These calculated values have been blurred a little, so none is exact

Calculations on Zr on Hf's site next to interstitial H in polar orthorhombic HfO2 with approximate HSE06 yield an association energy for Zr_Hf(0) + H_i(+1) → Zr_Hf–H_i(+1) of 0.16 eV.
Calculations on a fluorine atom occupying an oxygen site next to a Ti_Hf substitution in hafnon, HfSiO4 with approximate HSE06 yield a pair binding energy (F_O(0) + Ti_Hf(-1) → F_O–Ti_Hf(-1)) of 1.55 eV.
With approximate HSE06, we obtain for Ga on Hf's site next to interstitial H in HfZrO4 (space group Pc) (an ordered alloy) a E(+1/0) − E_VBM of 0.85 eV.
Calculations on the Sc_Si-C_i pair in 4H-SiC (space group P63mc) with approximate HSE06 yield a transition level below conduction band (-1/-2) of 0.58 eV.
Calculations on Ga in place of one As atom next to N replacing an As atom in zinc-blende GaAs with approximate HSE06 yield a binding energy (attraction positive) for Ga_As(-1) + N_As(0) → Ga_As–N_As(-1) of 0.41 eV.
Calculations on a complex of Ga on the In site and a N atom occupying an O site in bixbyite In2O3 (space group Ia-3) with approximate HSE06 yield a position of the +1/0 level above the VBM of 2.06 eV.
With approximate HSE06, we obtain for substitutional C on the B site immediately neighbouring the C-on-B substitution in cubic BN a binding energy of the neutral pair of 1.72 eV.
With approximate HSE06, we obtain for Ru migration by the interstitial mechanism in TiO2 (space group P42/mnm) (rutile, charge +4, unpaired electrons: 2) (remark: r2SCAN's barrier changed by -0.53 eV from the smaller supercell to the larger, so it may not be converged in the cell's size) a long-range migration barrier (within the (0 0 1) plane) of 1.72 eV.
Calculations on the Sc_Al-N_i complex in wurtzite AlN (space group P63mc) with approximate HSE06 yield a complex binding energy, Sc_Al(0) + N_i(-3) → Sc_Al–N_i(-3) of 0.71 eV.
Calculations on mobile interstitial Mg, q = +2 in SiGe (ordered zinc-blende) with approximate r2SCAN yield a migration energy (in all three dimensions) of 1.24 eV.
Calculations on a complex of the La-on-Al substitution and the C-on-O substitution at nearest-neighbour separation in α-Al2O3 (space group R-3c) with approximate HSE06 (remark: the host may rearrange around C_O–La_Al(+2)) yield a transition level above valence band (+2/0) of 3.69 eV.
With approximate HSE06, we obtain for Sn on the In site paired with substitutional Zn on the Ga sublattice in crystalline InGaZnO4, with Ga and Zn ordered in rows a binding energy for all-neutral constituents of 2.55 eV.